Estimated by a model fitted to DFT

| Compound | Method | Remark | Result |
|---|---|---|---|
| CsCl-type NdZn(100)/cubic LaRh2(100) interface | ML-estimated r2SCAN+rVV10 | - | work of separation (WoS) 3.26 J/m^2 |
| Ca(111) coating on Mo-terminated MoB2(0001) | ML-estimated r2SCAN+rVV10 | this method has passed no lab check, and failed one on pairs that react | interfacial cleavage energy 2.23 J/m^2 |
| hexagonal PdTe(10-10)/cubic FeRh(111) interface | ML-estimated r2SCAN+rVV10 | - | work of separation (WoS) 2.45 J/m^2 |
| cubic LuS(100)/CsCl-type PrHg(110) interface | ML-estimated r2SCAN+rVV10 | - | work of separation (WoS) 1.35 J/m^2 |